Estimates, from a fitted model

For each compound: ML-estimated refractive index; ML-estimated Debye θ [K]; ML-estimated bulk modulus [GPa]; ML-estimated mean atomic volume [Å³]; ML-estimated temperature of fusion [K]
strontium sodium titanium fluoride (Sr$_{2}$NaTiF$_{6}$): 1.5 360 63 14.36 1359
Tb$_{4}$Ti$_{0.99}$Ge$_{0.01}$Se$_{4}$O$_{4}$ [C2/m]: 2.7 280 80 19.08 1877
Gd4Zr3O12: 2.1 490 160 13.44 2558
Li$_{2}$Cu(MoO$_{4}$)$_{2}$: 2.1 410 68 11.67 1172
CsY3F10: 1.5 360 72 14.75 1364
K$_{2.88}$Cs$_{0.12}$AsO$_{4}$: 1.6 290 36 17.85 1267
Er$_{2}$N$_{3}$CBr: 2.1 260 90 16.90 1715
(NH$_{4}$)$_{2}$PdF$_{6}$: 1.5 330 23 8.89 432